These calculated values have been blurred a little, so none is exact

| Formula | Symmetry | Case | Theory | Remark | Result |
|---|---|---|---|---|---|
| silicon | - | substitutional Au on the Si site paired with a single Te atom replacing Si at nearest-neighbour distance | approximate HSE06 | - | binding energy for Au_Si(-1) + Te_Si(0) → Au_Si–Te_Si(-1) 1.52 eV |
| antiferrodistortive SrTiO3 | - | La substituting for Sr immediately neighbouring Al at a site normally held by Ti | approximate HSE06 | sensitive to the host's soft mode; the perfect host can distort, which the reference lacks | binding energy in the neutral charge state 2.43 eV |
| monoclinic HfO2 | - | complex of substitutional S on the O site and one Ba atom in place of a host Hf atom at nearest-neighbour separation | approximate HSE06 | the host may rearrange around Ba_Hf(0) | reaction energy gain for Ba_Hf(0) + S_O(+2) → Ba_Hf–S_O(+2) 3.2 eV |
| bixbyite In2O3 | - | Si on In's site next to interstitial O | approximate HSE06 | - | binding energy (positive if they attract) (Fermi level at mid-gap) 1.18 eV |
| wurtzite ZnO | P63mc | missing Zn atom beside Al replacing a Zn atom | approximate HSE06 | - | binding energy associated with Al_Zn(+1) + v_Zn(0) → Al_Zn–v_Zn(+1) 0.58 eV |
| InGaZnO4 | P2/m | N on the O site next to a V_Ga vacancy, an ordered alloy | approximate HSE06 | the host may rearrange around N_O–v_Ga(+2); the host may rearrange around v_Ga(0); v_Ga can rearrange into a lower defect | binding energy evaluated at mid-gap 5.07 eV |
| α-quartz SiO2 | P3221 | C on O's site next to S on O's site | approximate HSE06 | C_O–S_O(-2) has rearranged away from the named sites | pair binding energy at total charge -2 1.78 eV |
| wurtzite AlN | - | C_N-Zr_Al pair | approximate HSE06 | - | reaction energy gain for C_N(+1) + Zr_Al(+1) + h⁺ → C_N–Zr_Al(+3) -0.38 eV |
| bixbyite Y2O3 | - | Ge on the Y sublattice adjacent to a vacancy left by a missing O atom | approximate HSE06 | - | binding energy of the -1 complex 0.86 eV |
| zinc-blende ZnS | F-43m | Ag on Zn's site next to Na on Zn's site | approximate HSE06 | - | neutral binding energy 0.69 eV |
| Hf0.5Zr0.5O2 in hafnia's polar orthorhombic form, with Hf and Zr in alternate (001) planes | - | V_O vacancy next to a H_i interstitial | approximate HSE06 | - | binding energy (positive if they attract) (v_O(0) + H_i(-1) → v_O–H_i(-1)) 1.05 eV |
| bixbyite Sc2O3 | - | complex of Al replacing a Sc atom and Mg replacing a Sc atom | approximate HSE06 | - | binding energy in the neutral charge state 0.59 eV |
| bulk 2H-WSe2 | - | Nb on the W sublattice next to substitutional N on the Se site | approximate HSE06 | - | neutral complex dissociation energy 0.17 eV |
| 3C-SiC | F-43m | B on the C sublattice with B at a site normally held by C as its nearest neighbour | approximate HSE06 | - | charge-neutral pair binding energy 0.9 eV |
| zircon, ZrSiO4 | - | one La atom in place of a host Zr atom and an interstitial H atom side by side | approximate HSE06 | - | energy gain upon La_Zr(+1) + H_i(+1) → La_Zr–H_i(+2) 0.28 eV |
| zinc-blende GaSb | - | vacancy left by a missing Ga atom as a nearest neighbour of the Zn_Ga substitutional defect | approximate HSE06 | the host may rearrange around Zn_Ga–v_Ga(0) | charge-neutral pair binding energy 0.27 eV |
| diamond (C) | - | Ge occupying one C site with one H atom in an interstitial position as its nearest neighbour | approximate HSE06 | - | charge-conserving binding energy for Ge_C(0) + H_i(-1) → Ge_C–H_i(-1) -0.52 eV |
| alpha-Al2O3 | - | F_O-La_Al pair | approximate HSE06 | - | binding energy of the pair in charge state +2 0.09 eV |
| MgO | Fm-3m | nearest-neighbour configuration of a single Mg vacancy and Al substituting for Mg | approximate HSE06 | - | energy gain upon Al_Mg(+1) + v_Mg(-1) → Al_Mg–v_Mg(0) 0.53 eV |
| wurtzite GaN | - | F on the N site beside As substituting for N | approximate HSE06 | - | energy released by the reaction As_N(0) + F_N(+2) → As_N–F_N(+2) -0.07 eV |
| germanium | - | 1NN complex of one N atom in place of a host Ge atom with one Sn atom in place of a host Ge atom | approximate HSE06 | - | stabilization energy of the pair in N_Ge(+1) + Sn_Ge(0) → N_Ge–Sn_Ge(+1) 0.4 eV |
| zinc-blende SiGe | F-43m | P on Ge's site next to P on Ge's site, an ordered alloy | approximate HSE06 | P_Ge–P_Ge(0) can rearrange into a lower defect; P_Ge–P_Ge can rearrange into a lower defect | binding energy for all-neutral constituents -0.12 eV |
| β-Ga2O3 | - | substitutional Si on the Ga site immediately neighbouring Hf occupying one Ga site | approximate HSE06 | - | defect-pair binding energy for Hf_Ga(+1) + Si_Ga(+1) → Hf_Ga–Si_Ga(+2) 0.15 eV |
| zinc-blende GaAs | - | single Be atom replacing Ga and substitutional B on the Ga site on neighbouring sites | approximate HSE06 | - | binding energy for B_Ga(0) + Be_Ga(-1) → B_Ga–Be_Ga(-1) -0.36 eV |
| molybdenite (MoS2) | P63/mmc | Ti at a site normally held by Mo and a vacancy left by a missing S atom on neighbouring sites | approximate HSE06 | - | binding energy of the complex formed via Ti_Mo(-2) + v_S(0) → Ti_Mo–v_S(-2) 0.15 eV |
| cubic BN | - | S in place of one N atom next to a vacant N site | approximate HSE06 | S_N–v_N(0) can rearrange into a lower defect; S_N–v_N can rearrange into a lower defect; v_N can rearrange into a lower defect | association energy for S_N(+1) + v_N(-1) → S_N–v_N(0) 2.54 eV |
| zircon-type HfSiO4 | - | Y_Hf substitution beside aluminum replacing a silicon atom | approximate HSE06 | - | binding energy of the neutral pair 0.7 eV |
| monoclinic ZrO2 | - | one N atom in place of a host O atom and the Ga_Zr substitutional defect on neighbouring sites | approximate HSE06 | - | pair binding energy (Ga_Zr(-1) + N_O(+4) → Ga_Zr–N_O(+3)) 2.94 eV |